{"formula": "Y2RhPdZn", "sg": "#44", "xc": "ML-DFT-r2SCAN", "absorptive part ε_2 of the complex permittivity for 633 nm light": 13.5}